Predictions of a model fitted to DFT (not calculations):

SrTe(100) contacted by ZrN(100) by ML-r2SCAN+rVV10 with HSE06 band edges (remark: this method failed a lab check) -> φBn 0.03 eV
Si3Ge(112) [diamond structure (110)] contacted by Fe(100) by ML-r2SCAN+rVV10 with HSE06 band edges (remark: this method failed a lab check) -> φBn 0.48 eV
MgB9N(10-11) contacted by Pt(111) by ML-r2SCAN+rVV10 with HSE06 band edges (remark: this method failed a lab check) -> φBn 1.39 eV
P63/m Ti3Se4(10-10) on F-43m GaSb(110) by ML-r2SCAN+rVV10 with HSE06 band edges (remark: this method failed a lab check) -> φBn 0.54 eV
trigonal GeO2(10-10) contacted by TiSb2(110) by ML-r2SCAN+rVV10 with HSE06 band edges (remark: this method failed a lab check) -> φBn 1.00 eV
Li2CN2(101) contacted by Au(111) by ML-r2SCAN+rVV10 with HSE06 band edges (remark: this method failed a lab check) -> φBn 3.53 eV
SrSnO3(010) contacted by Lu(10-10) by ML-r2SCAN+rVV10 with HSE06 band edges (remark: this method failed a lab check) -> φBn -0.30 eV
Fd-3m YIr2(100) on P42/mnm SnO2(100), fit 2 by ML-r2SCAN+rVV10 with HSE06 band edges (remark: this method failed a lab check) -> φBn -0.41 eV
MnTiO3(0001) contacted by Nb3Se4(10-10) by ML-r2SCAN+rVV10 with HSE06 band edges (remark: this method failed a lab check) -> φBn 0.89 eV
Zn2SnO4(101) [spinel (111)] contacted by ThNi2(10-10) by ML-r2SCAN+rVV10 with HSE06 band edges (remark: this method failed a lab check) -> φBn -0.34 eV
trigonal GeO2(10-11) contacted by ZrN(100) by ML-r2SCAN+rVV10 with HSE06 band edges (remark: this method failed a lab check) -> φBn 0.50 eV
Tb2O2Te(102) contacted by VB2(10-12) by ML-r2SCAN+rVV10 with HSE06 band edges (remark: this method failed a lab check; 4f levels left out) -> φBn 0.50 eV